Neural-network predictions for real and hypothetical materials:

## BaZr0.5Ti0.5O3/PbHf0.5Ti0.5O3 on SrHf0.25Ti0.75O3(001)
an ML model of a dielectric-dependent hybrid + SOC results
remark: this method failed a lab check
band offset CBM(PbHf0.5Ti0.5O3) − CBM(BaZr0.5Ti0.5O3): 0.1 eV

## melt-quenched amorphous Ta2O5-ZrO2-TiO2-GeO2 (21.9 mol% ZrO2, 17.2 mol% TiO2 and 4.7 mol% GeO2, balance Ta2O5)
ML-r2SCAN with HSE06's shift results
remark: a learned potential made the glass; this method failed a lab check
estimated band gap energy by the Tauc method: 4.5 eV

## scandium(III) telluride (Sc2Te3) (space group #206)
ML-DFT-HSE06 results
estimated VBM–CBM gap: 1.1 eV

## Na5S5Cl (space group #11)
ML-DFT-r2SCAN results
K0: 25 GPa

## ScSbTe3 (space group #62)
ML-r2SCAN+rVV10 results
K0: 27 GPa

## Ba2AgTe7 (space group P4mm)
ML-DFT-r2SCAN results
K0: 31 GPa

## Th2ScP2ON (space group #160), neutral missing O atom, O-rich conditions
ML-DFT-r2SCAN results
energy of formation: 6.4 eV

## Bi (0001) coating on tetragonal zirconia-type ZrO2 (101)
ML-r2SCAN+rVV10 with HSE06 band edges results
n-type SBH: 1.7 eV

## amorphous As65Mg29Y6 oxide
ML-DFT-r2SCAN results
remark: a learned potential made the glass
ΔEf: -2.3 eV per atom

## Cs7TlAg8F16 (space group #151)
ML-r2SCAN+rVV10 results
average electron effective mass: 0.9 m_e

## Os (10-10)/ML PtTe2
ML-r2SCAN+rVV10 with HSE06 band edges results
remark: this method failed a lab check
n-type SBH: 1.1 eV

## VTe2/ML MoSSe (Se side down)
ML-r2SCAN+rVV10 with HSE06 band edges results
remark: this method failed a lab check
n-type SBH: 1.2 eV